ML estimates for real and hypothetical materials (not calculations):

We ran ML-DFT (r2SCAN) on Sc4Zr3O12 (P3_221) (at T = 300 K) and found that its k_L (no isotope scattering) is 2.2 W/(m·K). We ran ML-DFT (r2SCAN) on K2SbAsS4 (P-1) and found that its κ_L (avg., isotopically pure, 300 K, r2SCAN-BTE) is 0.6 W/(m·K). We ran ML-DFT (r2SCAN) on V8MoO12 (Pm) (temperature: 300) and found that its κ_L (avg., isotopically pure, 300 K, r2SCAN-BTE) is 13 W/(m·K). We ran ML-DFT (r2SCAN) on Cs2MgZrO4 (I-4) (at T = 300 K) and found that its k_L (no isotope scattering) is 1.4 W/(m·K). We ran ML-DFT (r2SCAN) on Li2GeO3 (C2/m) (temperature: 300) and found that its κ_L (avg., isotopically pure, 300 K, r2SCAN-BTE) is 8 W/(m·K). We ran ML-DFT (r2SCAN) on CaZr2O5 (Cmcm) (temperature: 300) and found that its κ_L (avg., isotopically pure, 300 K, r2SCAN-BTE) is 8 W/(m·K). When LaBiO4 (P21/c) (at 300 K) is calculated with ML-DFT (r2SCAN), the k_L (no isotope scattering) is 4 W/(m·K). When CuRu2O6 (C2) (at T = 300 K) is calculated with ML-r2SCAN+U, the k_L (no isotope scattering) is 11 W/(m·K). When Mg2Ge2As3P (C2) is calculated with ML-DFT (r2SCAN), the κ_L (avg., isotopically pure, 300 K, r2SCAN-BTE) is 15 W/(m·K). When CaBe(AsO4)F (Cc) (at T = 300 K) is calculated with ML-DFT (r2SCAN), the k_L (no isotope scattering) is 3 W/(m·K). We ran ML-DFT (r2SCAN) on Fr4Zn7Ge6Sb10 (R3c) (temperature: 300) and found that its κ_L (avg., isotopically pure, 300 K, r2SCAN-BTE) is 0.7 W/(m·K). We ran ML-DFT (r2SCAN) on Zn3SeS2 (Cc) and found that its κ_L (avg., isotopically pure, 300 K, r2SCAN-BTE) is 19 W/(m·K). When Sc2Sn2O5 (Pbca) (at T = 300 K) is calculated with ML-DFT (r2SCAN), the k_L (no isotope scattering) is 4 W/(m·K). When Ag3ReO4Se (P2_13) (at T = 300 K) is calculated with ML-DFT (r2SCAN), the k_L (no isotope scattering) is 0.5 W/(m·K). When ordered MgGe0.5Si0.5F2 (I-4) is calculated with ML-DFT (r2SCAN), the κ_L (avg., isotopically pure, 300 K, r2SCAN-BTE) is 2.5 W/(m·K). We ran ML-DFT (r2SCAN) on CaLa2PdO5 (P4/mbm) and found that its κ_L (avg., isotopically pure, 300 K, r2SCAN-BTE) is 2.6 W/(m·K).